Surrogate-model predictions

Calculations on the Al_Hf-N_i pair in monoclinic HfO2 with surrogate HSE06 (remark: shallow levels aren't counted) yield a transition level above valence band (+1/0) of 2.59 eV.
With ML-HSE06, we obtain for a single Ag atom replacing In immediately neighbouring the Zr-on-In substitution in InGaZnO4 (space group P2/m) (an ordered alloy) (remark: shallow levels aren't counted) a ε(+1/0) referenced to the valence band edge of 0.42 eV.
With ML-HSE06, we obtain for substitutional manganese on the carbon sublattice next to interstitial oxygen in diamond (remark: shallow levels aren't counted) a transition level above valence band (0/-1) of 3.09 eV.
With ML-estimated HSE06, we obtain for the Lu-on-W substitution with N at a site normally held by S as its nearest neighbour in 2H-WS2 (space group P63/mmc) (remark: shallow levels aren't counted) a location of ε(-1/-2) above the valence band edge of 0.85 eV.
With ML-predicted HSE06, we obtain for a nearest-neighbor pair of a N_i interstitial and a P atom occupying an Al site in corundum (Al2O3) (remark: shallow levels aren't counted) a location of ε(+1/-1) above the valence band edge of 5.12 eV.
With ML-predicted HSE, we obtain for As on Al's site next to interstitial vanadium (V, which isn't a vacancy) in rhombohedral LaAlO3 (space group R-3c) (remark: shallow levels aren't counted) a (4+/2+) defect level above the top of the valence band of 2.82 eV.
With ML-estimated HSE06, we obtain for one Ni atom in place of a host La atom as a nearest neighbour of the Zr_La substitutional defect in hexagonal La2O3 (remark: shallow levels aren't counted) a -1/-2 ionization level above the VBM of 4.18 eV.
Calculations on the nearest-neighbour configuration of As substituting for Si and Mn at an interstitial site in silicon with ML-predicted HSE06 (remark: shallow levels aren't counted) yield a position of the +2/+1 level above the VBM of 0.58 eV.
With ML-HSE06, we obtain for a nearest-neighbor pair of W on the Ga site and an I atom occupying a N site in wurtzite GaN (remark: shallow levels aren't counted) a +3/+2 ionization level above the VBM of 1.57 eV.
Calculations on a C_i interstitial beside magnesium substituting for zirconium in monoclinic ZrO2 with estimated HSE06 (remark: shallow levels aren't counted) yield a ε(+4/+2) above the valence band maximum of 0.41 eV.
With ML-estimated HSE06, we obtain for a vacancy of P next to interstitial O in zinc-blende InP (remark: shallow levels aren't counted) a transition level above valence band (+3/+1) of 0.06 eV.
Calculations on a Cl_i interstitial next to an extra, interstitial Cr atom in bromellite (BeO) with ML-predicted HSE06 (remark: shallow levels aren't counted) yield a position of the +2/+1 level above the VBM of 3.69 eV.
With ML-estimated HSE06, we obtain for substitutional As on the O site next to Al substituting for Si in α-quartz SiO2 (remark: shallow levels aren't counted) a 0/-1 level, VBM-referenced of 4.13 eV.
Calculations on Cu on Ti's site next to a vacancy of Ti in anatase TiO2 with estimated HSE06 (remark: shallow levels aren't counted) yield a position of the +1/0 level above the VBM of 0.75 eV.
Calculations on a nearest-neighbor pair of a Be interstitial and substitutional Sn on the Zn sublattice in zinc-blende ZnS with ML-HSE06 (remark: shallow levels aren't counted) yield a (+4/+2) level measured from the valence band maximum of 0.76 eV.
With ML-HSE06, we obtain for the Ga_Si-C_i pair in sinoite (Si2N2O) (remark: shallow levels aren't counted) a (+1/0) level measured from the valence band maximum of 2.06 eV.
With ML-estimated HSE06, we obtain for the Ga_Si-P_Si complex in HfSiO4 (space group I41/amd) (remark: shallow levels aren't counted) a ε(+1/0) above the valence band maximum of 0.52 eV.
Calculations on substitutional B on the Si site immediately neighbouring a single La atom replacing Si in β-Si3N4 with surrogate HSE06 (remark: shallow levels aren't counted) yield a ε(-1/-2) − E_V of 2.37 eV.
With surrogate HSE06, we obtain for a nearest-neighbor pair of interstitial fluorine and a S_O substitution in beta-Ga2O3 (space group C2/m) (remark: shallow levels aren't counted) a E(+4/+3) − E_VBM of 0.64 eV.
Calculations on Sr occupying one B site adjacent to the Sn_B substitutional defect in BN (space group F-43m) with ML-estimated HSE06 (remark: shallow levels aren't counted) yield a +2/+1 charge-state transition energy above the VBM of 0.63 eV.
Calculations on a complex of Sb occupying one Zn site and interstitial N at nearest-neighbour separation in zinc-blende ZnSe with ML-predicted HSE06 (remark: shallow levels aren't counted) yield a ε(+2/+1) − E_V of 0.01 eV.
With ML-predicted HSE06, we obtain for the 1NN complex of a single Be atom replacing In with the O interstitial in bixbyite In2O3 (space group Ia-3) (remark: shallow levels aren't counted) a transition level above valence band (+2/+1) of 0.49 eV.
Calculations on Na on Zr's site next to interstitial Ni in zircon, ZrSiO4 with estimated HSE06 (remark: shallow levels aren't counted) yield a -1/-2 level, VBM-referenced of 3.75 eV.
With surrogate DFT-HSE06, we obtain for a pair made of a Bi substitutional and a vanadium interstitial defect in diamond-cubic germanium (space group Fd3̄m, No. 227) (remark: shallow levels aren't counted) an ε(+1/0) − Ev of 0.59 eV.